# Values estimated by a neural network for known or invented materials

Rb2Sr2O3 in I213
functional: ML-r²SCAN
hole effective mass: 5 m_0

Mg2As2O5 in P-1
functional: ML-r²SCAN
hole effective mass: 2.7 m_0

monoclinic C12H8GeAl10 in C2/m
functional: ML-r²SCAN+rVV10
hole effective mass: 1.9 m_0

orthorhombic GeH4N2Se in Pmc21
functional: ML-r²SCAN+rVV10
hole effective mass: 1.6 m_0

orthorhombic RhAu3F9 in C2221
functional: ML-r²SCAN
hole effective mass: 6 m_0

trigonal CsNa3Ni4P4S16 in P-3
functional: ML-r²SCAN+rVV10
hole effective mass: 6 m_0

Mn2TeSe in Pmc21
functional: ML-r²SCAN+rVV10
hole effective mass: 1.2 m_0

monoclinic InPS2 in C2/c
functional: ML-r²SCAN+rVV10
hole effective mass: 0.7 m_0

C11H10Cl2N2O4 in P-1
functional: ML-r²SCAN+rVV10
hole effective mass: 9 m_0

MgZn2Si3As6 in C2/m
functional: ML-HSE06 with spin-orbit coupling where it matters, averaged at 300 K, over all directions
average effective mass of holes with the HSE06 hybrid functional: 0.4 m_0

triclinic Y6ScInNi2S14 in P-1
functional: ML-r²SCAN
hole effective mass: 2.5 m_0

BiSc2OsO8 in Cmmm
functional: ML-r²SCAN
hole effective mass: 6 m_0

hexagonal GdBi3O4Cl4 in P63/m
functional: ML-r²SCAN+rVV10
hole effective mass: 2.2 m_0

trigonal CsAgIrF6 in P312
functional: ML-r²SCAN
hole effective mass: 20 m_0

Sr7Ge(BO3)6 in R-3
functional: ML-r²SCAN
hole effective mass: 16 m_0

orthorhombic Fr8ZnCdO6 in Pbca
functional: ML-r²SCAN
hole effective mass: 8 m_0

monoclinic Cs6H3F2Cl in C2/m
functional: ML-r²SCAN+rVV10
hole effective mass: 7 m_0

tetragonal TiPbO4 in I41md
functional: ML-r²SCAN
hole effective mass: 1.7 m_0

rhombohedral AlCr2PS6 in R3
functional: ML-r²SCAN+U
hole effective mass: 1.9 m_0

cubic K3BiO3 in I-43m
functional: ML-r²SCAN+rVV10
hole effective mass: 17 m_0

rhombohedral GeSb2S4 in R-3m
functional: ML-r²SCAN+rVV10
hole effective mass: 0.4 m_0

monoclinic CrCl3·6H2O in C2/c
functional: ML-r²SCAN
hole effective mass: 14 m_0

tetragonal AgCdBrF2 in P4mm
functional: ML-r²SCAN+rVV10
hole effective mass: 1.9 m_0

Li5MgZnAs3 in P63mc
functional: ML-r²SCAN
hole effective mass: 0.6 m_0